Estimated by a model fitted to DFT

We ran ML-predicted r2SCAN+rVV10 on hexagonal AuSn(0001) grown on rhombohedral Bi2Te3(0001) (remark: this method failed a lab check: work of separation) and found that its work of interfacial separation is 0.81 J/m².
We ran ML-predicted r2SCAN+rVV10 on TiO2(112) (I41/amd) grown on cubic CuBr(110) and found that its work of interfacial separation is 0.21 J/m².
When Pm-3m Ti3AlC(110) on Cmcm Zr3AlN(001) is calculated with ML-predicted r2SCAN+rVV10, the work of interfacial separation is 3.68 J/m².
When α-W(100) grown on PbFCl-type NdSF(001) is calculated with ML-predicted r2SCAN+rVV10 (remark: this method failed a lab check: work of separation), the work of interfacial separation is 2.24 J/m².
When B27-TiB(101) grown on NaCl-type TbTe(100) is calculated with ML-predicted r2SCAN+rVV10, the work of interfacial separation is 2.09 J/m².
When orthorhombic Cr3C2(001) grown on cuprite Cu2O(110) is calculated with ML-predicted r2SCAN+rVV10 (remark: this method failed a lab check: work of separation), the work of interfacial separation is 2.72 J/m².
When monoclinic NbSb2(20-1) grown on fcc Au(111) is calculated with ML-predicted r2SCAN+rVV10, the work of interfacial separation is 1.61 J/m².
When Li(110) bonded to β-NaFeO2-structured LiGaO2(010) is calculated with ML-predicted r2SCAN+rVV10 (remark: this method failed a lab check: a work of adhesion's change between two substrates), the work of separation (WoS) is 2.02 J/m².
We ran ML-predicted r2SCAN+rVV10 on Be(0001) bonded to orthorhombic perovskite-structured LaGaO3(010) (remark: this method failed a lab check: a work of adhesion's change between two substrates) and found that its work of separation (WoS) is 2.14 J/m².
When trigonal ZrTe2(0001) grown on rhombohedral LiPb(01-12) is calculated with ML-predicted r2SCAN+rVV10, the work of interfacial separation is 0.61 J/m².
We ran ML-predicted r2SCAN+rVV10 on cubic YP(100) grown on monoclinic As2Te3(001) (remark: this method failed a lab check: work of separation) and found that its work of interfacial separation is 0.59 J/m².
When rhombohedral KNdTe2(10-11) grown on α-Mg3Sb2(01-11) is calculated with ML-predicted r2SCAN+rVV10, the work of interfacial separation is 0.68 J/m².
We ran ML-predicted r2SCAN+rVV10 on P63/mcm Ti5Si3(10-10) on Ia-3 In2O3(110) (remark: this method failed a lab check: work of separation) and found that its work of interfacial separation is 4.19 J/m².
When Pm-3m LaPd3(111) on P6/mmm YSi2(10-11) is calculated with ML-predicted r2SCAN+rVV10, the work of interfacial separation is 2.47 J/m².
We ran ML-predicted r2SCAN+rVV10 on cubic Laves phase ScNi2(111) grown on L12 CuAu3(100) and found that its work of interfacial separation is 3.72 J/m².
When orthorhombic SrGd2O4(001) grown on cubic Rb2O(100) is calculated with ML-predicted r2SCAN+rVV10, the work of interfacial separation is 0.58 J/m².
When tetragonal V3B2(110) grown on cubic ZrRh3(100) is calculated with ML-predicted r2SCAN+rVV10, the work of interfacial separation is 5.64 J/m².
When orthorhombic CrB(010) grown on hexagonal LaZn5(10-10) is calculated with ML-predicted r2SCAN+rVV10, the work of interfacial separation is 3.68 J/m².
We ran ML-predicted r2SCAN+rVV10 on tetragonal CuAu(101) grown on tetragonal ZnF2(110) (remark: this method failed a lab check: work of separation) and found that its work of interfacial separation is 0.63 J/m².
We ran ML-predicted r2SCAN+rVV10 on tetragonal Nb5Se4(110) grown on tetragonal Ta3B2(111) and found that its work of interfacial separation is 2.66 J/m².
When P-3m1 CaI2(0001) on Fm-3m NaF(100) is calculated with ML-predicted r2SCAN+rVV10, the work of interfacial separation is 0.16 J/m².
We ran ML-predicted r2SCAN+rVV10 on trigonal SnS2(0001) grown on enargite Cu3AsS4(010) and found that its work of interfacial separation is 0.35 J/m².
We ran ML-predicted r2SCAN+rVV10 on hexagonal NiAs(10-11) grown on orthorhombic Pt2Ge3(100) and found that its work of interfacial separation is 2.3 J/m².
We ran ML-predicted r2SCAN+rVV10 on NaTl-type LiGa(111) grown on hexagonal Nb2GaC(0001) and found that its work of interfacial separation is 2.48 J/m².
When pyrite-type PdAs2(110) grown on rhombohedral KYS2(10-14) is calculated with ML-predicted r2SCAN+rVV10 (remark: this method failed a lab check: work of separation), the work of interfacial separation is 0.53 J/m².
We ran ML-predicted r2SCAN+rVV10 on hexagonal YB2(10-11) grown on tetragonal AlInAs2(100) [zincblende (110)] (remark: this method failed a lab check: work of separation) and found that its work of interfacial separation is 1.66 J/m².
When hexagonal Zr5Si3(10-10) grown on rhombohedral BaTiO3(11-20) is calculated with ML-predicted r2SCAN+rVV10 (remark: this method failed a lab check: work of separation), the work of interfacial separation is 2.42 J/m².
We ran ML-predicted r2SCAN+rVV10 on Fm-3m Ir(110) on I-43d Bi4Ge3O12(110) (remark: this method failed a lab check: work of separation) and found that its work of interfacial separation is 1.97 J/m².
We ran ML-predicted r2SCAN+rVV10 on β-Mo2N(001) grown on monoclinic Ni3Sn4(001) and found that its work of interfacial separation is 2.53 J/m².
We ran ML-predicted r2SCAN+rVV10 on α-Th(100) grown on monoclinic AlNbO4(001) (remark: this method failed a lab check: work of separation) and found that its work of interfacial separation is 1.28 J/m².
When hexagonal YGa2(0001) grown on cubic YPt3(110) is calculated with ML-predicted r2SCAN+rVV10, the work of interfacial separation is 4.29 J/m².
We ran ML-predicted r2SCAN+rVV10 on hexagonal Sm(0001) grown on cubic ScPt3(111) and found that its work of interfacial separation is 3.63 J/m².